Surrogate-model predictions

formula	functional	remark	work of separation W<sub>sep</sub> [J m-2]
P4/mmm TiAlN2(001) [rock salt (100)] on Fm-3m VH2(111)	ML-predicted r2SCAN+rVV10	-	2.12
β-Co(100)/AgInTe<sub>2</sub>(110)	ML-predicted r2SCAN+rVV10	this method failed a lab check: work of separation	1.91